Estimated by a model fitted to DFT

## cubic Ir(110) deposited on hexagonal LiO(10-10)
ML-r²SCAN+rVV10 results
remark: this method failed a lab check: work of separation
work of separation: 0.99 J/m²

## tetragonal AlInAs2(112) [zincblende (110)] deposited on cubic Ge(110)
ML-r²SCAN+rVV10 results
work of separation: 1.98 J/m²

## P-3m1 Ni2In3(01-11) on I4mm BaSrTi2O6(110) [perovskite (100)]
ML-r²SCAN+rVV10 results
remark: this method failed a lab check: work of separation
work of separation: 1.03 J/m²

## hexagonal TaSi2(10-10) deposited on orthorhombic PbBr2(100)
ML-r²SCAN+rVV10 results
remark: this method failed a lab check: work of separation
work of separation: 1.14 J/m²

## α-W(110) deposited on tetragonal Ta5Ge3(110)
ML-r²SCAN+rVV10 results
work of separation: 5.45 J/m²

## trigonal La2O2Se(0001) deposited on orthorhombic SrGd2O4(100)
ML-r²SCAN+rVV10 results
work of separation: 0.6 J/m²

## hexagonal Cd(0001) deposited on chalcopyrite CuAlTe2(001)
ML-r²SCAN+rVV10 results
remark: this method failed a lab check: work of separation
work of separation: 0.36 J/m²

## trigonal AgScSe2(10-10) deposited on hexagonal InGaO3(0001)
ML-r²SCAN+rVV10 results
work of separation: 0.97 J/m²

## Im-3m V(111) on P21/c TaON(100)
ML-r²SCAN+rVV10 results
remark: this method failed a lab check: work of separation
work of separation: 3.03 J/m²

## Ce(111)/N-terminated Ti3AlN(111) interface
ML-r²SCAN+rVV10 results
remark: this method has passed no lab check, and failed one on pairs that react
work of separation: 3 J/m²

## cubic LaH2(111) deposited on trigonal BeF2(10-10)
ML-r²SCAN+rVV10 results
remark: this method failed a lab check: work of separation
work of separation: 0.86 J/m²

## cubic TiRu(100) deposited on hexagonal LaZn5(11-21)
ML-r²SCAN+rVV10 results
work of separation: 3.82 J/m²